These calculated values have been blurred a little, so none is exact.

Next is the junction between Sr$_{0.5}$Pb$_{0.5}$TiO$_3$ and NaTaO$_3$ on KTaO$_3$(001), where approximate dielectric-dependent hybrid with spin–orbit coupling puts the hole barrier from the first layer into the second at 1.1 eV.
As for the junction between GeSn (Sn fraction 0.03125) and SiGe (Ge fraction 0.40625) on Si$_{0.1875}$Ge$_{0.8125}$(001), the hole barrier from the first layer into the second with approximate HSE06 with spin–orbit coupling comes out at about 0.5 eV.
For a system consisting of the junction between Cd$_{0.5}$Mg$_{0.5}$S$_{0.9375}$Se$_{0.0625}$ and ZnS$_{0.5}$Se$_{0.4375}$Te$_{0.0625}$ on GaAs(001), the approximate HSE06 with spin–orbit coupling hole barrier from the first layer into the second is about -0.99 eV.
Entry for the junction between AlAsSb (Sb fraction 0.5625) and GaAsSb (Sb fraction 0.4375) on InP(001): approximate HSE06 with spin–orbit coupling hole barrier from the first layer into the second = about -0.34 eV.
Using approximate HSE06 with spin–orbit coupling, we find that the hole barrier from the first layer into the second for the junction between InAlAs (In fraction 0.5) and InGaAs (In fraction 0.5) on InP(001) is 0.00 eV.
With exchange and correlation described by approximate HSE06 with spin–orbit coupling, the hole barrier from the first layer into the second for the junction between InGaP (In fraction 0.375) and Al$_{0.9375}$Ga$_{0.0625}$As$_{0.5}$P$_{0.5}$ on GaAs(001) is about 0.2 eV.
Approximate HSE06 with spin–orbit coupling predicts the hole barrier from the first layer into the second for AlN/Al0.8125Ga0.1875N on Al0.625Ga0.375N(0001) (remark: this method failed a lab check: barrier for holes) to be 0.13 eV.
Note that the approximate HSE06 with spin–orbit coupling hole barrier from the first layer into the second for the junction between MgSeTe (Te fraction 0.6875) and ZnMgTe (Zn fraction 0.375) on Zn$_{0.375}$Mg$_{0.625}$Te(001) is about -0.5 eV.
The entry for the junction between GaAsP (P fraction 0.125) and Ge on Ge(110) records the approximate HSE06 with spin–orbit coupling hole barrier from the first layer into the second as about -0.6 eV.
For the hole barrier from the first layer into the second for the junction between Hg$_{0.5}$Cd$_{0.5}$S$_{0.625}$Se$_{0.375}$ and ZnSTe (Te fraction 0.75) on ZnS$_{0.25}$Te$_{0.75}$(001), the approximate HSE06 with spin–orbit coupling value is about -0.6 eV.
The entry for the junction between GaSb and In$_{0.5}$Ga$_{0.5}$As$_{0.75}$Sb$_{0.25}$ on GaSb(001) records the approximate HSE06 with spin–orbit coupling hole barrier from the first layer into the second as 0.23 eV.
Within the approximate HSE06 with spin–orbit coupling approximation, the hole barrier from the first layer into the second for the junction between Cd$_{0.375}$Mg$_{0.625}$Se$_{0.8125}$Te$_{0.1875}$ and ZnTe on ZnTe(001) takes the value -0.94 eV.
